Output of a DFT surrogate (not calculations)

| Crystal | Symmetry | System | Theory | Remark | Charge-state transition level (0/−) referenced to the VBM [eV] |
|---|---|---|---|---|---|
| CsSiAsTe | P4̄3m, No. 215 | arsenic vacancy (V(As)) | ML-HSE06 | further charges may be stable | 1.06 |